{"compound": "Pt(110) grown on CrN(100)", "method": "ML-r²SCAN+rVV10", "remark": "this method failed a lab check", "ideal work of separation (W_sep) [J m⁻²]": 2.75}